ML estimates:

Q: What does ML-r2SCAN+rVV10 with HSE06 band edges give for Fe(110) on CaO(001) (rock salt structure)?
A: The n-type barrier height is 2.21 eV.

Q: What does ML-r2SCAN+rVV10 with HSE06 band edges give for V(110)/Sr-terminated orthorhombic perovskite-type SrZrO3(101)?
A: The n-type barrier height is 0.79 eV.

Task: estimate the ML-r2SCAN+rVV10 with HSE06 band edges result for Co(0001)/C(110) (diamond type).
Answer: n-type barrier height 4.14 eV

Task: estimate the ML-r2SCAN+rVV10 with HSE06 band edges result for Mo(110)/orthorhombic perovskite-type LaScO3(100).
Answer: n-type barrier height 1.66 eV

Task: estimate the ML-r2SCAN+rVV10 with HSE06 band edges result for Co(0001) on LaScO3(100) (orthorhombic perovskite structure).
Answer: n-type barrier height 2.24 eV

Q: What does ML-r2SCAN+rVV10 with HSE06 band edges give for CuPd(110)/X1 oxyorthosilicate-type La2SiO5(−101)?
A: The n-type barrier height is 3.20 eV.

Q: What does ML-r2SCAN+rVV10 with HSE06 band edges give for Tl(0001)/zinc blende-type BAs(110)?
A: The n-type barrier height is 1.47 eV.

Q: What does ML-r2SCAN+rVV10 with HSE06 band edges give for Bi(0001)/fluorite-type BaF2(111)?
A: The n-type barrier height is 3.86 eV.